LiNaS3Zr (space group Cmcm) | ML-r2SCAN meta-GGA | electronic permittivity by r2SCAN: 6.2
BiFMg16O31Si7 (space group Cm) | ML-r2SCAN meta-GGA | electronic permittivity by r2SCAN: 2.9